Values estimated by a neural network for real and hypothetical materials (not calculations):

Calculations on a-B0.58Sc0.22Ga0.2O0.91N0.39 with ML-r²SCAN+rVV10 (remark: a learned potential made the glass) yield a mass density ρ_m of 3.10 g/cc.